Predictions of a model fitted to DFT:

When La$_{3}$Ni (Pnma) is calculated with ML-r²SCAN, the intensity reflection coefficient at 650 nm is 65.6 %.
When Ca$_{3}$Ga$_{2}$Cu$_{3}$ (P6$_{3}$/mmc) is calculated with ML-r²SCAN, the opaque-surface solar absorptance α$_{sol}$ is 37.7 %.
When CaMg$_{2}$Zn (R$\bar{3}$) is calculated with ML-r²SCAN, the interband ε$_{2}$ at 2 eV is 13.8.
We ran ML-r²SCAN on Ca$_{3}$As$_{4}$ (Fdd2) (for T = 300 K) and found that its v$_{median}$ of heat-carrying phonons is 2.47 km s⁻¹.
When Nd2Be2GeO7 (P-421m) is calculated with ML-r2SCAN shifted to the HSE06 gap, the direct optical absorption coefficient α at λ = 589 nm is 0.0 per μm.
When SrGe$_{2}$B$_{2}$O$_{8}$ (Pnma) is calculated with ML-r²SCAN, the hole effective mass along the c axis is 14.7 mₑ.
We ran ML-r²SCAN on Li3CoW2O6(AsO4)2 (P-1) and found that its Fröhlich polaron coupling constant for holes is 6.7.
When Rb$_{3}$VS$_{4}$ (Pnma) is calculated with ML-r2SCAN+rVV10, the elastic constant C$_{33}$ is 38 GPa.